Surrogate-model predictions

{"compound": "P-6m2 WN(10-10) on R-3m HgIn(11-20)", "method": "ML-estimated r2SCAN+rVV10", "work of separation [J/m²]": 0.9}
{"compound": "tetragonal WSi2(110) on a cubic HoTl(100) substrate", "method": "ML-estimated r2SCAN+rVV10", "work of separation [J/m²]": 3.2}
{"compound": "fcc Au(111) on a trigonal MgBe2N2(10-11) substrate", "method": "ML-estimated r2SCAN+rVV10", "remark": "this method failed a lab check: work of separation", "work of separation [J/m²]": 0.9}
{"compound": "B2 HoRh(111) on an orthorhombic PdGe(101) substrate", "method": "ML-estimated r2SCAN+rVV10", "work of separation [J/m²]": 3.1}
{"compound": "P-43m Cu3NbS4(100) on Fm-3m LiF(100)", "method": "ML-estimated r2SCAN+rVV10", "work of separation [J/m²]": 0.4}
{"compound": "cubic NaF(100) on a spinel MgSc2S4(100) substrate", "method": "ML-estimated r2SCAN+rVV10", "work of separation [J/m²]": 0.3}
{"compound": "film of CuZn(110) on Sc2Si2O7(110) (thortveitite type)", "method": "ML-estimated r2SCAN+rVV10", "remark": "this method failed a lab check: a work of adhesion's change between two substrates", "work of separation [J/m²]": 0.7}
{"compound": "trigonal TiTe2(0001) on a B2 YAg(111) substrate", "method": "ML-estimated r2SCAN+rVV10", "work of separation [J/m²]": 1.6}
{"compound": "hcp Er(10-10) on a tetragonal TiAl(001) substrate", "method": "ML-estimated r2SCAN+rVV10", "work of separation [J/m²]": 3.1}
{"compound": "P63/mmc Pt2Si3(10-10) on C2/m HgCdO2(11-1)", "method": "ML-estimated r2SCAN+rVV10", "remark": "this method failed a lab check: work of separation", "work of separation [J/m²]": 1.7}
{"compound": "hexagonal YCu5(10-10) on a cubic MgSe(100) substrate", "method": "ML-estimated r2SCAN+rVV10", "remark": "this method failed a lab check: work of separation", "work of separation [J/m²]": 1.2}
{"compound": "orthorhombic MoP2(010) on a B2 TiRe(110) substrate", "method": "ML-estimated r2SCAN+rVV10", "work of separation [J/m²]": 3.6}
{"compound": "CaCu5-type ThIr5(0001) on a PbFCl-type BaHCl(001) substrate", "method": "ML-estimated r2SCAN+rVV10", "remark": "this method failed a lab check: work of separation", "work of separation [J/m²]": 0.8}
{"compound": "Pnma Ir3Si4(100) on P6/mmm BaAg5(10-10)", "method": "ML-estimated r2SCAN+rVV10", "work of separation [J/m²]": 2.1}
{"compound": "Pnma ThS2(001) on P-421m AgYTe2(101)", "method": "ML-estimated r2SCAN+rVV10", "work of separation [J/m²]": 1.1}
{"compound": "cubic YMg(100) on a rhombohedral TlBiS2(01-12) substrate", "method": "ML-estimated r2SCAN+rVV10", "remark": "this method failed a lab check: work of separation", "work of separation [J/m²]": 3.1}